Surrogate-model predictions

## HfO₂ in Pca2₁, #29, Oᵢ-Te_O associate
ML-predicted HSE06 results
remark: shallow levels aren't counted
E(2−/4−) - E_VBM: 5.79 eV